# Neural-network predictions for known or invented materials (not calculations)

Calculations on Na2ScZn9Cd2Te (Cmc21) with ML-r²SCAN yield a longitudinal sound speed of 3.93 km/s.
With ML-r²SCAN, we obtain for CsVOF4 (Pnma) a longitudinal sound speed of 2.89 km/s.
Calculations on Ca2Sn3CuGa4 (P-4m2) with ML-r²SCAN yield a longitudinal sound speed of 3.61 km/s.
Calculations on C4H5ON2Br (P-1) with ML-r²SCAN+rVV10 yield a longitudinal sound speed of 3.17 km/s.
Calculations on LiSr2ReO6 (Fm-3m) with ML-r²SCAN yield a longitudinal sound speed of 5.25 km/s.
Calculations on Zr4Sc8Zn3Ga7 (C2221) with ML-r²SCAN yield a longitudinal sound speed of 5.49 km/s.
With ML-r²SCAN, we obtain for Ga2FeIr4Si3 (P-4m2) a longitudinal sound speed of 5.07 km/s.
With ML-r²SCAN, we obtain for NiZn2Au4 (I4/mmm) a longitudinal sound speed of 3.67 km/s.
With ML-r²SCAN, we obtain for Hf6Zn3CuRh4Au (Imm2) a longitudinal sound speed of 4.31 km/s.
With ML-r²SCAN+rVV10, we obtain for Se16H20NiO10 (P-1) a longitudinal sound speed of 2.87 km/s.
With ML-r²SCAN, we obtain for SrWSiN4 (P63) a longitudinal sound speed of 5.28 km/s.
Calculations on Ga14O15 (P-1) with ML-r²SCAN+U yield a longitudinal sound speed of 5.13 km/s.